ML-r2SCAN+rVV10 predicts that monoclinic NaMg₂Be₂GaHgTe₇ (space group No. 7) has a hole effective mass mp* of 0.72 m0. ML-r2SCAN+U gives tetragonal Cr₃(PO₄)₂ (space group No. 123) a hole effective mass mp* of 11.7 m0.